Estimates for ideal, clean interfaces

{"compound": "cubic LaSb(100) on tetragonal Ba2ZrO4(001)", "method": "ML-r2SCAN+rVV10", "remark": "this method failed a lab check: work of separation", "ideal work of separation (W_sep) [J/m^2]": 0.55}
{"compound": "R32 Ni3Se2(10-11) on P6/mmm ThNi2(10-11)", "method": "ML-r2SCAN+rVV10", "ideal work of separation (W_sep) [J/m^2]": 2.04}
{"compound": "hexagonal LaCu2(10-11) on tetragonal Ga2Te5(100)", "method": "ML-r2SCAN+rVV10", "remark": "this method failed a lab check: work of separation", "ideal work of separation (W_sep) [J/m^2]": 1.73}
{"compound": "P42/mnm SnO2(110) on Pn-3m Ag2O(100)", "method": "ML-r2SCAN+rVV10", "ideal work of separation (W_sep) [J/m^2]": 1.16}
{"compound": "cubic TiNiSn(100) on orthorhombic BiInO3(110)", "method": "ML-r2SCAN+rVV10", "ideal work of separation (W_sep) [J/m^2]": 1.87}
{"compound": "tetragonal Ba2SnO4(001) on monoclinic ZrSe3(001)", "method": "ML-r2SCAN+rVV10", "ideal work of separation (W_sep) [J/m^2]": 0.38}
{"compound": "Sn(100) on top of N-terminated Ti3AlN(111) (antiperovskite structure)", "method": "ML-r2SCAN+rVV10", "remark": "this method has passed no lab check, and failed one on pairs that react", "separation work [J/m^2]": 1.55}
{"compound": "tetragonal Zr3Ge(100) on cubic LaRh2(110)", "method": "ML-r2SCAN+rVV10", "ideal work of separation (W_sep) [J/m^2]": 3.88}